Within ML-r2SCAN+rVV10, amorphous Al0.55B0.45OxNy (N/(N+O) = 0.24) (remark: a learned potential made the glass) is found to have an avg. CN of cations of 3.81.